Machine-learning estimates, not calculations

compound, theory, remark, work of separation W_sep [J m-2]
cubic zirconium dodecaboride (100)/cubic beryllium selenide (100) junction, ML-estimated r2SCAN+rVV10, this method failed a lab check: work of separation, 1.75
platinum(001) on top of TiAl-terminated Ti3AlN(001), ML-estimated r2SCAN+rVV10, "this method has passed no lab check, and failed one on pairs that react", 5.35
I41/amd Sn(101) on Pm-3m Sr3BiN(110), ML-estimated r2SCAN+rVV10, this method failed a lab check: work of separation, 1.19
orthorhombic Ag3Sn(100)/rhombohedral PdCoO2(0001) junction, ML-estimated r2SCAN+rVV10, -, 3.41
cubic calcium(111)/monoclinic neodymium niobate (22-1) junction, ML-estimated r2SCAN+rVV10, this method failed a lab check: work of separation, 1.73
cubic gold(111)/rhombohedral calcium carbonate (10-11) junction, ML-estimated r2SCAN+rVV10, this method failed a lab check: work of separation, 0.45
P63/mmc Be(0001) on I-42d CdSiAs2(101), ML-estimated r2SCAN+rVV10, this method failed a lab check: work of separation, 0.73
hexagonal nickel arsenide (10-10)/trigonal titanium diselenide (0001) junction, ML-estimated r2SCAN+rVV10, -, 0.36
orthorhombic hafnium monosilicide (210)/orthorhombic dinickel silicide (100) junction, ML-estimated r2SCAN+rVV10, -, 3.4
P-6m2 WC(10-10) on I4/mmm Cs2HgO2(001), ML-estimated r2SCAN+rVV10, this method failed a lab check: work of separation, 0.58
orthorhombic YGe3(001)/trigonal CaMg2Bi2(0001) junction, ML-estimated r2SCAN+rVV10, this method failed a lab check: work of separation, 1.06
C2/m HgCdO2(100) on Pnnm FeSe2(010), ML-estimated r2SCAN+rVV10, -, 0.76